Task: estimate the ML-r2SCAN meta-GGA result for SrTiF6 in R-3 (remark: without LO-TO splitting).
Answer: highest Γ-point phonon frequency 635 cm^-1

Q: What does ML-r2SCAN meta-GGA give for rhombohedral Mn3Si2O7 in R3m?
A: The static dielectric constant ε0 is 10.2.

Q: What does an ML model of a dielectric-dependent hybrid + spin-orbit coupling give for LaAl0.75Sc0.25O3/CaTi0.75Ge0.25O3 on CaTiO3(001) (remark: this method failed a lab check)?
A: The conduction band offset (CaTi0.75Ge0.25O3 relative to LaAl0.75Sc0.25O3) is -2.01 eV.

Q: What does ML-r2SCAN meta-GGA give for SiO2/HfO2 (amorphous, dipole layer: Bi oxide) (remark: a learned potential made the glass; this method failed a lab check; the HfO2 is largely crystalline)?
A: The Vth shift is -0.719 V.

Q: What does ML-r2SCAN+rVV10 give for 1L-GeSe on an Au(110) electrode?
A: The work per unit area to rigidly separate the interface is 1.11 J/m2.

Q: What does ML-r2SCAN meta-GGA give for Hf2As7Ir7PtN7 in P63mc?
A: The modulus of rigidity is 109 GPa.

Task: estimate the ML-r2SCAN+rVV10 result for SrS(100) [Fm-3m]/SrGeTeO6(11-22) [P312], lattice match 2 (remark: this method failed a lab check).
Answer: ideal work of separation 0.92 J/m2

Task: estimate the ML model of a dielectric-dependent hybrid + spin-orbit coupling result for the interface of YLuO3 with KTa0.25Nb0.75O3 on a (001) K0.5Ag0.5SbO3 substrate (remark: this method failed a lab check).
Answer: valence band offset (YLuO3 relative to KTa0.25Nb0.75O3) 0.36 eV

Task: estimate the ML-r2SCAN meta-GGA result for monoclinic CrGaS3 in Cm.
Answer: hole effective mass 2.04 m0

Q: What does ML-r2SCAN meta-GGA give for glassy PbHfOx (Pb:Hf = 54:46) (remark: a learned potential made the glass)?
A: The εs is 21.2.

Task: estimate the ML model of a dielectric-dependent hybrid + spin-orbit coupling result for the interface of β-Al0.75In0.5Ga0.75O3 with β-Al1.5In0.25Ga0.25O3 on a (010) β-Al0.5Ga1.5O3 substrate (remark: this method failed a lab check).
Answer: valence band offset (β-Al0.75In0.5Ga0.75O3 relative to β-Al1.5In0.25Ga0.25O3) 0.27 eV

Q: What does an ML model of a learned potential give for glassy Ag–Si–Sb–S (8 at.% Ag, 36 at.% Si, 10 at.% Sb and 46 at.% S)?
A: The volumetric mass density is 2.93 g cm⁻³.